{"compound": "CoPt7", "space_group": "P-6m2", "system": "(0001) surface", "method": "ML-DFT (r2SCAN)", "O adsorption energy (r2SCAN) [eV]": 1.2}
{"compound": "La₂O₃(0001) covered by W(110)", "method": "ML-r2SCAN+rVV10 with HSE06 band edges", "Schottky barrier height for electrons [eV]": 1.4}
{"compound": "Al₀.₈₁₂₅Ga₀.₁₈₇₅P/AlAs on GaAs(001)", "method": "ML-HSE06 with spin–orbit coupling", "remark": "this method failed a lab check", "CBO (AlAs − Al₀.₈₁₂₅Ga₀.₁₈₇₅P) [eV]": 0.3}
{"compound": "Cu₂PtFe", "space_group": "I4̄m2, No. 119", "method": "ML-DFT (r2SCAN)", "bulk modulus B0 [GPa]": 189}